{"compound": "tetragonal Zn3SnTe3Pt4", "space_group": "P4/mmm, #123", "method": "ML-r2SCAN meta-GGA", "reflectance at 550 nm [%]": 52.9}
{"compound": "MgZnTe2", "space_group": "P-4m2", "system": "Co on Mg's site", "method": "ML-HSE06 hybrid DFT", "remark": "further charges may be stable", "(-1/0) thermodynamic transition level below the conduction band edge [eV]": 0.66}